* Ta2Mn3Fe10Co7 in R3m: ML-DFT-r2SCAN plasma frequency 2.90 eV
* Mo2 Pd1 in No. 12: ML-DFT-r2SCAN plasma frequency 4.93 eV
* Zr3CoAu in C2/m: ML-DFT-r2SCAN plasma frequency 2.35 eV
* B5 Na3 Pt9 in No. 63: ML-DFT-r2SCAN plasma frequency 3.04 eV